Machine-learning estimates, not calculations

With estimated HSE06, we obtain for a complex of a P substitutional on Si and interstitial H in α-quartz SiO2 in P3_221 (remark: shallow levels aren't counted) a trap level E_t − E_v (-2/0) of 7.21 eV.
Calculations on N on O's site next to interstitial Cr in α-Al2O3 in R-3c with estimated HSE06 (remark: shallow levels aren't counted) yield a trap level E_t − E_v (0/+1) of 4.55 eV.
Calculations on a complex of an Ag substitutional on Ga and interstitial Be in hexagonal GaN with estimated HSE06 (remark: shallow levels aren't counted) yield a trap level E_t − E_v (0/+1) of 0.63 eV.
With ML-estimated HSE06, we obtain for a complex of a La substitutional on Zr and a Na substitutional on Zr in monoclinic ZrO2 in P2_1/c (remark: shallow levels aren't counted) a trap level E_t − E_v (-1/0) of 0.71 eV.
Calculations on Sc on Hf's site next to Zn on Zr's site in HfZrO4 in Pc (an ordered alloy) with ML-HSE06 (remark: shallow levels aren't counted) yield a trap level E_t − E_v (0/+1) of 0.59 eV.
With ML-estimated HSE06, we obtain for In on Zn's site next to Nb on Zn's site in InGaZnO4 in P2/m (an ordered alloy) (remark: shallow levels aren't counted) a trap level E_t − E_v (+3/+4) of 1.82 eV.
Calculations on a complex of a B substitutional on Ga and interstitial N in β-Ga2O3 in C2/m with ML-predicted HSE06 (remark: shallow levels aren't counted) yield a trap level E_t − E_v (-1/0) of 2.96 eV.
With ML-predicted HSE06, we obtain for a complex of a Ga substitutional on Al and a Sn substitutional on Al in 2H-AlN (remark: shallow levels aren't counted) a trap level E_t − E_v (-1/+1) of 4.49 eV.
Calculations on a complex of a La substitutional on Sn and a Zr substitutional on Sn in rutile SnO2 with estimated HSE06 (remark: shallow levels aren't counted) yield a trap level E_t − E_v (0/+1) of 0.43 eV.
Calculations on Sc on Mg's site next to Sn on Mg's site in MgO in Fm-3m with estimated HSE06 (remark: shallow levels aren't counted) yield a trap level E_t − E_v (+1/+3) of 4.02 eV.
With ML-estimated HSE06, we obtain for a complex of interstitial C and interstitial Li in copper oxide Cu2O in Pn-3m (remark: shallow levels aren't counted) a trap level E_t − E_v (0/+1) of 0.69 eV.
With ML-estimated HSE06, we obtain for interstitial Cl next to interstitial Fe in diamond cubic Si in Fd-3m (remark: shallow levels aren't counted) a trap level E_t − E_v (0/+1) of 0.98 eV.
With surrogate HSE06, we obtain for a complex of a F substitutional on P and a La substitutional on In in zinc-blende InP in F-43m (remark: shallow levels aren't counted) a trap level E_t − E_v (0/+1) of 0.9 eV.
Calculations on a complex of a Mn substitutional on Ga and an O substitutional on As in zinc-blende GaAs with ML-estimated HSE06 (remark: shallow levels aren't counted) yield a trap level E_t − E_v (0/+1) of 0.06 eV.
Calculations on a complex of an Al substitutional on Ge and a Sr substitutional on Ge in quartz-type GeO2 with ML-estimated HSE06 (remark: shallow levels aren't counted) yield a trap level E_t − E_v (-2/-1) of 3.07 eV.
Calculations on a complex of a C substitutional on O and interstitial F in wurtzite ZnO with estimated HSE06 (remark: shallow levels aren't counted) yield a trap level E_t − E_v (+1/+2) of 1.13 eV.